According to ML-r2SCAN shifted to the HSE06 gap, Na₈Li₄In₃GaP₈ (No. 64) has a long-wavelength refractive index of 2.7.
According to ML-r2SCAN shifted to the HSE06 gap, Na₄SnO₅ (No. 2) has a long-wavelength refractive index of 1.7.
At the ML-r2SCAN shifted to the HSE06 gap level, FrHgF3 (Pm-3m) shows a long-wavelength refractive index of 1.7.
According to ML-r2SCAN shifted to the HSE06 gap, LuCO₃ (No. 62) has a long-wavelength refractive index of 1.8.
According to ML-r2SCAN shifted to the HSE06 gap, K₂PdO₂ (No. 71) has a long-wavelength refractive index of 2.0.
At the ML-r2SCAN+rVV10 shifted to the HSE06 gap level, Sn2OS (Pnma) shows a long-wavelength refractive index of 3.0.
At the ML-r2SCAN+rVV10 shifted to the HSE06 gap level, Rb₂S (No. 157) shows a long-wavelength refractive index of 1.8.
According to ML-r2SCAN shifted to the HSE06 gap, K5BaMg6AlH22 (C2/c) has a long-wavelength refractive index of 1.8.
At the ML-r2SCAN shifted to the HSE06 gap level, TlTiHF₆ (No. 1) shows a long-wavelength refractive index of 1.6.
According to ML-r2SCAN shifted to the HSE06 gap, LuCuS₂ (No. 156) has a long-wavelength refractive index of 2.6.
According to ML-r2SCAN+rVV10 shifted to the HSE06 gap, Ga₂SbAs (No. 122) has a long-wavelength refractive index of 3.5.
According to ML-r2SCAN+rVV10 shifted to the HSE06 gap, K2ZrSe2S (C2/c) has a long-wavelength refractive index of 2.2.
At the ML-r2SCAN+U shifted to the HSE06 gap level, W(CS₃)₂ (No. 205) shows a long-wavelength refractive index of 2.7.
According to ML-r2SCAN+rVV10 shifted to the HSE06 gap, CsAlTe2 (Pa-3) has a long-wavelength refractive index of 2.3.
According to ML-r2SCAN shifted to the HSE06 gap, Ba₂PbAu₃F₁₈ (No. 10) has a long-wavelength refractive index of 1.7.
At the ML-r2SCAN+rVV10 shifted to the HSE06 gap level, C₂₄H₁₈N₄O₆PdS₂ (No. 2) shows a long-wavelength refractive index of 1.9.